Surrogate-model predictions

Calculations on the Sr_Hf-K_i pair in HfZrO4 [Pc] (an ordered alloy) with estimated HSE06 yield a binding energy (positive if they attract) (between neutral defects) of 4.41 eV. With ML-predicted HSE06, we obtain for the nearest-neighbour configuration of the Ga-on-Si substitution and one P atom in place of a host O atom in low quartz (SiO2) a neutral binding energy of 3.59 eV. With ML-HSE06, we obtain for interstitial Co next to interstitial H in cubic diamond (C) a binding energy (positive if they attract) (Co_i(+1) + H_i(+1) → Co_i–H_i(+2)) of -0.73 eV. With estimated HSE06, we obtain for Ga at a Si site next to a F_i interstitial in 3C-SiC a stabilization energy of the pair in Ga_Si(-1) + F_i(-1) → Ga_Si–F_i(-2) of -0.41 eV. Calculations on the nearest-neighbour configuration of a single Au atom replacing Si and the Al-on-Si substitution in diamond cubic Si with ML-HSE06 yield a binding energy (positive if they attract) (Al_Si(-1) + Au_Si(0) → Al_Si–Au_Si(-1)) of 0.71 eV. Calculations on N substituting for O paired with Se replacing an O atom in monoclinic HfO2 with ML-predicted HSE06 yield a fixed-charge binding energy for N_O(-1) + Se_O(0) → N_O–Se_O(-1) of 0.14 eV. Calculations on Cd on Ga's site next to P on Ga's site in wurtzite GaN with ML-HSE06 yield a E_B (neutral) of 3.54 eV. Calculations on Mg on Ti's site next to interstitial F in rutile TiO2 [P42/mnm] with ML-HSE06 yield a pair binding energy (Mg_Ti(-2) + F_i(-1) → Mg_Ti–F_i(-3)) of 0.1 eV. With ML-predicted HSE06, we obtain for a Li interstitial beside a Be atom occupying an In site in bixbyite In2O3 a binding energy of the 0 complex of 0.98 eV. With ML-HSE06, we obtain for an interstitial Na atom as a nearest neighbour of the O_i defect in β-Si3N4 [P63/m] a binding energy of the complex formed via Na_i(+1) + O_i(0) → Na_i–O_i(+1) of 0.55 eV. With ML-estimated HSE06, we obtain for an As_N substitution paired with Zr at an Al site in wurtzite AlN [P63mc] an energy gain upon As_N(+1) + Zr_Al(+1) → As_N–Zr_Al(+2) of -0.38 eV. With surrogate HSE06, we obtain for Li at an interstitial site directly beside the O_i defect in monoclinic ZrO2 a reaction energy gain for Li_i(+1) + O_i(-2) → Li_i–O_i(-1) of 0.85 eV.